| Compound | Space group | Case | Theory | Ionization energy [eV] |
|---|---|---|---|---|
| monoclinic BaSnI4 | P2/m, #10 | (100) facet | ML-r2SCAN | 6.32 |